Approximate values from a learned model (not first-principles results):

ML-r2SCAN run on LiNaO₃Zn₂ (P2₁) finished: m_h = 2.6 m₀
ML-r2SCAN+U+rVV10 run on Co(NH₃)₂C₂O₄ (Pm) finished: m_h = 10 m₀